KEuNb₄Mo₂O₁₉ (P3m1) / ML-DFT-r2SCAN / estimated band gap 0.3 eV
C₁₀H₂₀N₂O₂ (I4₁/a) / ML-r2SCAN+rVV10 / energy of formation -0.3 eV per atom
Sr₃Mg₂Cu₂As₄ (P3̄m1), Hᵢ, in the growth that favours it most / ML-r2SCAN with HSE06 band edges (remark: further charges may be stable) / formation energy with Fermi level in mid gap 0.7 eV
monolayer PtTe2 on ZrSiSe / ML-r2SCAN+rVV10 / unrelaxed work of separation 0.3 J/m²
P63/mmc PtSn(10-10) on R-3m B6P(10-11) / ML-r2SCAN+rVV10 (remark: this method failed a lab check) / work of separation 2.3 J/m²
AgZn₂AlS₄ (I4̄), Cu_Al, in the growth that favours it most / ML-r2SCAN with HSE06 band edges (remark: further charges may be stable) / formation energy with Fermi level in mid gap 0.5 eV
BiAsPtO₆ (P4/m) / ML-r2SCAN+rVV10 / shear modulus 71 GPa
Yb(IO3)3 (P21/c) / ML-DFT-r2SCAN / hole mass 12 m_e
amorphous Si₁₉.₃Al₁₃.₈Ti₃.₃O₅₉.₂N₄.₅ / ML-DFT-r2SCAN (remark: a learned potential made the glass) / formation energy -2.8 eV/atom
Ga(010) coating on CaF₂(111) / ML-r2SCAN+rVV10 with HSE06 band edges / electron barrier 3.9 eV
amorphous Sb49As21S30 / ML-DFT-HSE06 (remark: a learned potential made the glass) / estimated gap without tail states 1.5 eV
Im-3m W(110) on F-43m BAs(100) / ML-r2SCAN+rVV10 (remark: this method failed a lab check) / work of separation 3.5 J/m²